A fitted model's guesses for known or invented materials:

Formula, Theory, Remark, n-type SBH [eV]
ML ZrSe2 on an Ir (110) electrode, ML-r2SCAN+rVV10 with HSE06 band edges, this method failed a lab check, 0.48
ML WSi2N4 on a Ru (0001) electrode, ML-r2SCAN+rVV10 with HSE06 band edges, this method failed a lab check, 0.99
monolayer PtTe2 on Rh(100), ML-r2SCAN+rVV10 with HSE06 band edges, this method failed a lab check, 1.02
ML ZrS3 on an Au (110) electrode, ML-r2SCAN+rVV10 with HSE06 band edges, this method failed a lab check, 0.11
monolayer GaTe on CoSi2(110), ML-r2SCAN+rVV10 with HSE06 band edges, this method failed a lab check, 0.64
ML MoSSe (S side down) on an As (01-12) electrode, ML-r2SCAN+rVV10 with HSE06 band edges, this method failed a lab check, 0.28
monolayer MoS2 on Ta(110), ML-r2SCAN+rVV10 with HSE06 band edges, this method failed a lab check, 0.88
monolayer h-BN on Ta(111), ML-r2SCAN+rVV10 with HSE06 band edges, this method failed a lab check, 1.46
ML Sb2Te3 on a Bi (01-12) electrode, ML-r2SCAN+rVV10 with HSE06 band edges, this method failed a lab check, -0.15
ML h-BN on a Cu3Au (111) electrode, ML-r2SCAN+rVV10 with HSE06 band edges, this method failed a lab check, 3.27
monolayer MoSe2 on ZrN(100), ML-r2SCAN+rVV10 with HSE06 band edges, this method failed a lab check, 0.33
ML PtSe2 on an Au (110) electrode, ML-r2SCAN+rVV10 with HSE06 band edges, this method failed a lab check, 0.79
monolayer InSe on Zr(10-10), ML-r2SCAN+rVV10 with HSE06 band edges, this method failed a lab check, 1.00
ML phosphorene on a Co (10-10) electrode, ML-r2SCAN+rVV10 with HSE06 band edges, this method failed a lab check, 0.61
ML SnSe2 on an In (001) electrode, ML-r2SCAN+rVV10 with HSE06 band edges, this method failed a lab check, 0.05
monolayer PdS2 on TiS2, ML-r2SCAN+rVV10 with HSE06 band edges, this method failed a lab check, 1.59
monolayer GeSe on HfSiS, ML-r2SCAN+rVV10 with HSE06 band edges, this method failed a lab check, 1.40
ML PdSe2 on an Y (0001) electrode, ML-r2SCAN+rVV10 with HSE06 band edges, this method failed a lab check, 1.12
monolayer arsenene on Tl(0001), ML-r2SCAN+rVV10 with HSE06 band edges, this method failed a lab check, 0.49
ML ZrS2 on a Rh (110) electrode, ML-r2SCAN+rVV10 with HSE06 band edges, this method failed a lab check, 0.65
monolayer ZrNCl on ZrC(100), ML-r2SCAN+rVV10 with HSE06 band edges, this method failed a lab check, 0.05
ML PbI2 on an In (001) electrode, ML-r2SCAN+rVV10 with HSE06 band edges, this method failed a lab check, -0.20
monolayer Sb2Te3 on Sb(0001), ML-r2SCAN+rVV10 with HSE06 band edges, this method failed a lab check, -0.22
ML WS2 on a Ti3C2Cl2 electrode, ML-r2SCAN+rVV10 with HSE06 band edges, this method failed a lab check, 0.83
ML InSe on a Ru (11-20) electrode, ML-r2SCAN+rVV10 with HSE06 band edges, this method failed a lab check, 1.03
ML arsenene on an Ag (110) electrode, ML-r2SCAN+rVV10 with HSE06 band edges, this method failed a lab check, 0.50
ML PbI2 on a TaN (110) electrode, ML-r2SCAN+rVV10 with HSE06 band edges, this method failed a lab check, 1.04
ML phosphorene on a Zr (0001) electrode, ML-r2SCAN+rVV10 with HSE06 band edges, this method failed a lab check, 0.80
ML SnS2 on a Cd (0001) electrode, ML-r2SCAN+rVV10 with HSE06 band edges, this method failed a lab check, 0.12
ML MoS2 on a NbC (100) electrode, ML-r2SCAN+rVV10 with HSE06 band edges, this method failed a lab check, 0.19
ML MoSi2N4 on a Sn (100) electrode, ML-r2SCAN+rVV10 with HSE06 band edges, this method failed a lab check, 0.44
ML phosphorene on a Pd (100) electrode, ML-r2SCAN+rVV10 with HSE06 band edges, this method failed a lab check, 0.48